Estimates from a network trained on simulations for possibly hypothetical materials (not first-principles results)

Calculations on amorphous Mg37Ti28Y18Al17 oxide with ML-r²SCAN+rVV10 (remark: a learned potential made the glass) yield a formation energy per atom of -3.30 eV/atom.
Calculations on the (1 0 3) facet of Ti$_{2}$Al$_{3}$Fe$_{3}$Rh$_{8}$ (space group P4/mmm, no. 123) with ML-r²SCAN yield a work function of 4.45 eV.
With ML-r²SCAN+rVV10, we obtain for C9H8INO2S (space group P-1) a hole mass of 6.3 m0.
Calculations on the orthorhombic Cs$_{2}$S(100)/cubic CaO(100) interface with ML-r²SCAN+rVV10 with HSE06 band edges yield a VBO (Cs$_{2}$S − CaO) of 1.22 eV.
Calculations on amorphous SiO$_{2}$/HfO$_{2}$ with a dipole layer of Nb oxide (3.6×10¹⁴ cations/cm²) with ML-r²SCAN (remark: a learned potential made the glass; this method failed a lab check; the HfO2 is largely crystalline) yield a threshold-voltage change (ΔV$_{TH}$) of -0.238 V.
With ML-r²SCAN, we obtain for the (211) surface of Na2MgGeSe4 (space group I-4) a surface energy σ of 0.40 J m-2.
With ML-r²SCAN with HSE06 band edges, we obtain for a $\mathrm{Co_{Sr}}$ center in monoclinic double perovskite Sr$_{2}$ScNbO$_{6}$ (remark: further charges may be stable) an ε(0/1−) − E$_{v}$ of 3.58 eV.
Calculations on a neutral N vacancy in Zn5N3 (space group P-31m) (N-rich) with ML-r²SCAN yield a formation enthalpy of -0.23 eV.
With an ML model of a dielectric-dependent hybrid + spin-orbit coupling, we obtain for KTaO3/PbSnO3 on La0.5Y0.5Sc0.5Lu0.5O3(001) (remark: this method failed a lab check) a VBO (KTaO$_{3}$ − PbSnO$_{3}$) of -0.47 eV.
Calculations on glassy In$_{2}$O$_{3}$-La$_{2}$O$_{3}$-SiO$_{2}$ (27.6 mol% SiO$_{2}$ and 14.7 mol% La$_{2}$O$_{3}$, balance In$_{2}$O$_{3}$) with ML-r²SCAN+rVV10 (remark: a learned potential made the glass) yield an E of 93 GPa.
With ML-HSE06 + spin-orbit coupling, we obtain for the interface of AlAs with In$_{0.25}$Al$_{0.75}$As$_{0.625}$Sb$_{0.375}$, (001) orientation, at the in-plane lattice constant of GaAs (remark: this method failed a lab check) a CBO (In$_{0.25}$Al$_{0.75}$As$_{0.625}$Sb$_{0.375}$ − AlAs) of 0.01 eV.
Calculations on SrSiS$_{3}$ (space group Pnma, no. 62) with ML-r²SCAN yield a total (electronic + ionic) dielectric constant of 11.0.
With ML-r²SCAN+rVV10 with HSE06 band edges, we obtain for Ho on Li's site in LiSrYS3 (space group Pnma) (in the growth that favours it most) (remark: further charges may be stable) a formation energy ΔE$_{f}$ with the Fermi level at the center of the bandgap of -0.84 eV.
Calculations on a $\mathrm{Ta_{Ag}}$ center in silver hexafluorotantalate (AgTaF$_{6}$) (space group Fm$\bar{3}$m, no. 225) (defect formation energy minimized over growth conditions) with ML-r²SCAN with HSE06 band edges (remark: further charges may be stable) yield a formation energy ΔE$_{f}$ with the Fermi level at the center of the bandgap of 4.64 eV.
With ML-r²SCAN with HSE06 band edges, we obtain for NiBi2 on 4H-SiC(000-1) (remark: this method failed a lab check) a φ$_{Bn}$ of 1.33 eV.
With ML-r²SCAN, we obtain for Na$_{3}$LiBe$_{2}$H$_{8}$ (space group P$\bar{3}$m1, no. 164) an average electron effective mass of 0.62 m0.